Predictions of a model fitted to DFT for real and hypothetical materials.

Formula  Symmetry  Functional  Shear modulus μ [GPa]
Rh$_2$Ta  Pnma, no. 62  ML-r2SCAN  79
Bi$_4$LaCs$_5$S$_{10}$  C2/m, no. 12  ML-r²SCAN+rVV10  20.6
Rh$_{12}$Pd$_{36}$Ti$_{12}$Mg$_3$Y  P4/mmm, no. 123  ML-r2SCAN  84
Ac$_5$GePdRh$_3$Pb$_3$  P6$_3$/mcm, no. 193  ML-r2SCAN  23.2